ML estimates for known or invented materials (not calculations).

Within ML-r2SCAN+rVV10 with HSE06 band edges, cubic platinum(100) on a tetragonal Rb2HgO2(001) substrate (remark: this method failed a lab check) is found to have an electron injection barrier of 2.69 eV.